Y–Si–La–O glass (16.9 at.% Y, 16.2 at.% Si, 3.7 at.% La and 63.2 at.% O) was studied in ML-r²SCAN (remark: a learned potential made the glass), where its per-atom formation energy equals -3.4 eV per atom.
Within ML-r²SCAN, Si–Sr–Sc–Ti–O–N glass (20.3 at.% Si, 9.4 at.% Sr, 6.6 at.% Sc, 2.7 at.% Ti, 52.5 at.% O and 8.5 at.% N) (remark: a learned potential made the glass) is found to have a per-atom formation energy of -2.9 eV per atom.
Y–Si–Ta–O glass (23.4 at.% Y, 8.8 at.% Si, 4.4 at.% Ta and 63.5 at.% O) was studied in ML-r²SCAN (remark: a learned potential made the glass), where its per-atom formation energy equals -3.5 eV per atom.
Si–Sc–O glass (26.7 at.% Si, 8 at.% Sc and 65.3 at.% O) was studied in ML-r²SCAN (remark: a learned potential made the glass), where its per-atom formation energy equals -3.1 eV per atom.
Within ML-r²SCAN+D3, GaAsTe glass (atomic ratio Ga:As:Te = 18:23:59) (remark: a learned potential made the glass) is found to have a per-atom formation energy of -0.1 eV per atom.
Within ML-r²SCAN+D3, SiAsS glass (atomic ratio Si:As:S = 4:9:87) (remark: a learned potential made the glass) is found to have a per-atom formation energy of -0.1 eV per atom.
Al–Sr–Si–O glass (23.7 at.% Al, 8.9 at.% Sr, 7.6 at.% Si and 59.8 at.% O) was studied in ML-r²SCAN (remark: a learned potential made the glass), where its per-atom formation energy equals -3.2 eV per atom.
Si–La–O glass (32.2 at.% Si, 1.3 at.% La and 66.4 at.% O) was studied in ML-r²SCAN (remark: a learned potential made the glass), where its per-atom formation energy equals -3.0 eV per atom.